AlNiPd (Pnma, #62) was studied in ML-DFT-r2SCAN, where its shear modulus equals 58 GPa.